Surrogate-model predictions

LaCd(110) grown on Ba3V2O8(0001) by surrogate r²SCAN+rVV10 (remark: this method failed a lab check: work of separation) => work of separation 0.67 J m⁻²
Ru7B3(0001) grown on Sb2Te3(0001) by surrogate r²SCAN+rVV10 (remark: this method failed a lab check: work of separation) => work of separation 2.72 J m⁻²
NbP(001) grown on TaP(001) by surrogate r²SCAN+rVV10 => work of separation 6.73 J m⁻²
Fd-3m Bi2Ru2O7(111) on Pm-3m LaPb3(111) by surrogate r²SCAN+rVV10 => work of separation 1.98 J m⁻²
Bi(0001)/diamond-structured C(111) interface by surrogate r²SCAN+rVV10 (remark: this method failed its lab check) => work of separation 0.39 J m⁻²
Li2S(110) grown on Mg2GeO4(110) by surrogate r²SCAN+rVV10 => work of separation 1.76 J m⁻²
PrHg(110) grown on NdMg2(110) by surrogate r²SCAN+rVV10 => work of separation 1.82 J m⁻²
V2GaC(0001) grown on RbAu(110) by surrogate r²SCAN+rVV10 (remark: this method failed a lab check: work of separation) => work of separation 1.64 J m⁻²
Fm-3m PbF2(111) on Fm-3m GeTe(100) by surrogate r²SCAN+rVV10 => work of separation 0.36 J m⁻²
Ti2AlN(0001) grown on TiGa3(001) by surrogate r²SCAN+rVV10 => work of separation 4.47 J m⁻²
Fe(110)/Nb2O5(111) interface by surrogate r²SCAN+rVV10 (remark: this method failed a lab check: a work of adhesion's change between two substrates) => work of separation 1.61 J m⁻²
YbHg(110) grown on HoNiSb(110) by surrogate r²SCAN+rVV10 (remark: this method failed a lab check: work of separation) => work of separation 1.89 J m⁻²